Estimates, from a fitted model

ML-estimated band gap [eV]
Mn(NCAg)₂: 2.84
Sm0.5Gd1.5SnS5: 1.49
CsBi₃Se₃S₂: 0.59
Li₂ZnGeTe₄: 1.00
TlAgSeO: 1.37
RbDyTe₂: 2.29
CrGe₀.₃Sn₀.₇Te₃: 0.13
Cs₅CuGe₆Se₂₇ (P31c): 1.65
Br₀.₀₅I₀.₉₅: 1.20
HfFeTeAs₂P: 0.17
Cu0.646Na0.034Ag0.3InTe2: 0.93
AlAs₀.₃₅Sb₀.₆₅: 1.67
CaBrI: 5.99
CsSr₀.₃W₁.₇O₆: 3.48
BaLu2CuPb2O9: 1.76
YTlSe2: 1.54